ML-DFT (r2SCAN) gives Y2Mg3Ir2 (space group C2/m) a lightness in the CIE L*a*b* color space of 78.1.
ML-DFT (r2SCAN) gives Li3ScCd10Rh2 (space group P4mm, #99) a lightness in the CIE L*a*b* color space of 82.6.
ML-DFT (r2SCAN) gives ScGaIrZn (space group P4/mbm, #127) a lightness in the CIE L*a*b* color space of 75.6.
ML-DFT (r2SCAN) gives Y2Rh3AuGa4 (space group P-4m2, #115) a lightness in the CIE L*a*b* color space of 77.6.
ML-DFT (r2SCAN) predicts that Sc16Al4Ni3Ge31 (space group I4/mmm, #139) has a lightness in the CIE L*a*b* color space of 79.0.
ML-DFT (r2SCAN) predicts that Sc2Rh4AlSi (space group Amm2, #38) has a lightness in the CIE L*a*b* color space of 74.7.
ML-DFT (r2SCAN) predicts that La2ScV2Ni5Pd4 (space group Pm, #6) has a lightness in the CIE L*a*b* color space of 80.5.
ML-DFT (r2SCAN) predicts that Sr4Pt4Ti (space group I4/mmm, #139) has a lightness in the CIE L*a*b* color space of 73.9.